Machine-learning estimates, not calculations

compound & theory & remark & result \\
\hline
P42/nmc HfO2(100)/Pnma SrY2O4(001) interface & estimated r2SCAN+rVV10 & - & interface separation energy 1.99 J/m² \\
La(001) on BeO(10−10) (wurtzite structure) & estimated r2SCAN+rVV10 & this method failed a lab check: a work of adhesion's change between two substrates & work of interfacial separation per unit area 0.66 J/m² \\
I4/mmm In(001)/P63/mmc Hf2S(10-12) interface & estimated r2SCAN+rVV10 & - & interface separation energy 2.62 J/m² \\
I4/m Nb4N5(100)/P63/mmc PdTe(10-11) interface & estimated r2SCAN+rVV10 & - & interface separation energy 1.79 J/m² \\
Fm-3m Al(111)/Pnnm CrB4(001) interface & estimated r2SCAN+rVV10 & - & interface separation energy 3.22 J/m² \\
C2/m TaSb2(10-1)/R3m CsGeI3(11-20) interface & estimated r2SCAN+rVV10 & this method failed a lab check: work of separation & interface separation energy 0.34 J/m² \\
P63/mmc V2GaC(0001) on Pnnm Pd2B(010) & estimated r2SCAN+rVV10 & - & interface separation energy 4.05 J/m² \\
I4/mmm HfH2(112)/R-3m PdCoO2(01-15) interface & estimated r2SCAN+rVV10 & - & interface separation energy 3.73 J/m² \\